All values below are estimates from a machine-learned model of what the named method would give, not calculations or measurements. Some random noise has been added.

For reference, the ML-estimated HSE06 pairing energy (isolated neutral defects minus neutral pair, positive if bound) for Cl occupying one S site and Na on the Mo sublattice on neighbouring sites in monolayer MoS2 is 2.71 eV.
Within the ML-estimated r2SCAN+rVV10 approximation, the relaxed work of separation for a film of Rh(111) on PtSi(011) (MnP structure) with 0.83 ML of N at the interface (remark: this method has passed no lab check, and failed one on pairs that react) takes the value 1.4 J/m2.
Going by ML-estimated r2SCAN, the interfacial work of separation for an overlayer of CuPd(110) on Hf-ended orthorhombic perovskite-type SrHfO3(101) with C at a coverage of 0.50 ML at the buried interface (remark: not checked against measurements) should be 0.7 J/m².
For the interfacial dopant segregation energy of the Ti_i defect at the interface of LaSe on Si(111) (remark: an idealized interface), ML-estimated r2SCAN yields about -1.36 eV.
ML-estimated r2SCAN+rVV10 predicts the separation energy per unit area (after relaxation, impurity kept on the side that minimizes the energy) for the interface between Cu3Au(111) and rhombohedral trifluoride-type AlF3(10-10) containing 3.3e14 H atoms per square centimetre (remark: this method failed a lab check: a work of adhesion's change between two substrates) to be about 0.2 J/m2.
Note on the defect in Si made by adding an interstitial Ag atom to a single N4V defect: neutral-interstitial binding energy with ML-estimated HSE06 is 1.78 eV.
The predicted sequential binding energy (energy with which the preformed neutral cluster holds one further neutral interstitial) for a single Mn interstitial held at a vacancy whose nearest neighbours include one In in Ge, using ML-estimated HSE06, is about 2.31 eV.
Density functional theory with ML-estimated HSE06 puts the total association energy (energy released when the vacancy and all dopants come together, all species neutral) for a vacancy decorated with two Si and one S on adjacent substitutional sites in Ge at about 1.9 eV.
If you need the pair dissociation energy (energy needed to split the neutral pair into isolated neutral defects) for the 1NN complex of one Sc atom in place of a host Si atom with Ru at an interstitial site in Si, ML-estimated HSE06 gives 2.26 eV.
The ML-estimated r2SCAN result for the solute segregation energy (energy with the dopant at its preferred interface site less that with it in the semiconductor) of interstitial Sc at an interface site in the amorphous Zr0.7La0.3O1.85/Si(001) stack (remark: an idealized interface; a learned potential made the glass) is -3.3 eV.
